Machine-learning estimates, not calculations

ML-predicted r2SCAN+rVV10 predicts that the orthorhombic Nb2C(201)/monoclinic TaSb2(10-1) interface has a W_sep of 2.2 J/m^2.